Rough figures, taken from calculations and perturbed at random.

The approximate r2SCAN (VASP, relaxed) electron barrier height shift for Ga for Si in plane 2 (site 1, with 1 Ge and 3 Si as neighbours) at a contact of amorphous Ti0.62(Si,Ge)0.38 on Si0.5Ge0.5, sample 3 is 0.12 eV.
If you need the electron barrier height shift for the selenium dopant on germanium site 33 (surrounded by 5 Ti, 2 Ge and 1 Si) in an amorphous Ti0.50(Si,Ge)0.50 contact layer on Si0.5Ge0.5 (wide sample 9), approximate r2SCAN (VASP, relaxed) gives 0.0 eV.
Approximate r2SCAN (Ansatz, on VASP's structure) puts the electron barrier height shift for As for Si in the film (site 1, with 2 Ti and 4 Si as neighbours) at a contact of amorphous Ti0.50Si0.50 on Si, sample 6 at -0.2 eV.
Evaluating the electron barrier height shift for the tin impurity occupying silicon site 1 in plane 4, surrounded by 4 Si, at an amorphous Ti0.50Si0.50 contact on silicon (sample 14) with approximate r2SCAN (Ansatz, on VASP's structure, k points: 4, spin orbit: False) gives -0.06 eV.
The short answer is that the approximate r2SCAN (VASP, relaxed, spin orbit: False) electron barrier height shift for sample 3 of the Si0.5Ge0.5/amorphous Ti0.33(Si,Ge)0.67 junction with Si replaced by In at site 2 of plane 1 (neighbour shell of 1 Ti, 3 Ge and 1 Si) is about 0.42 eV.
If you need the electron barrier height shift for P for Si in the film (site 6, with 4 Ti, 1 Ge and 1 Si as neighbours) at a contact of amorphous Ti0.50(Si,Ge)0.50 on Si0.5Ge0.5, sample 12, approximate r2SCAN (Ansatz, unrelaxed) gives about -0.04 eV.
Property: electron barrier height shift; system: S_Si at the a-Ti0.50Si0.50/Si contact (plane 4, site 8, 4 Si neighbours, wide sample 7); approximate r2SCAN (VASP, unrelaxed) value: -0.5 eV.
Note that the approximate r2SCAN (VASP, relaxed) electron barrier height shift for S for Si in the film (site 12, with 7 Ti as neighbours) at a contact of amorphous Ti0.50Si0.50 on Si, sample 13 is 0.0 eV.
Entry for Ga for Si in plane 2 (site 2, with 1 Ti and 4 Si as neighbours) at a contact of amorphous Ti0.50Si0.50 on Si, sample 7: approximate r2SCAN (VASP, relaxed, k points: 4) electron barrier height shift = about 0.07 eV.
The value we adopt for the approximate r2SCAN (VASP, relaxed, spin orbit: False) electron barrier height shift of sample 9 of Si0.5Ge0.5 contacted by amorphous Ti0.50(Si,Ge)0.50 with the Si atom at site 2 of plane 3 (adjacent to 2 Ge and 2 Si) replaced by In is about 0.34 eV.
In approximate r2SCAN (VASP, relaxed, force limit: 0.01, spin orbit: False), the electron barrier height shift associated with the tin impurity replacing the silicon atom at site 2 (surrounded by 4 Si) in atomic layer 4 of sample 3 of an amorphous Ti0.33(Si,Ge)0.67 contact to Si0.5Ge0.5 is 0.0 eV.
